Estimates, from a fitted model

For each compound: ML-estimated formation enthalpy [eV/atom]; ML-estimated atomic volume [Å³]; ML-estimated Debye temperature θ_D [K]; ML-estimated bulk modulus B [GPa]; ML-estimated Young's modulus [GPa]
CuI<sub>2</sub>: -0.23 32.1 130 17.6 22.9
TbBrS: -2.30 28.3 200 29.9 42.9
Ga<sub>5</sub>K<sub>7</sub>O<sub>2</sub>: -0.67 27.9 220 23.8 29.5
Au<sub>2</sub>MnNb: -0.22 16.33 250 165 176
Ag<sub>3</sub>SbSe<sub>3</sub> (No. 161): -0.18 24.0 120 26.5 18.4
TeCl<sub>2</sub>: -0.51 29.7 150 14.9 21.1
NbGePd<sub>2</sub>: -0.49 15.23 190 170 104
TaK<sub>2</sub>Br<sub>6</sub>: -1.58 32.1 120 12.8 14.0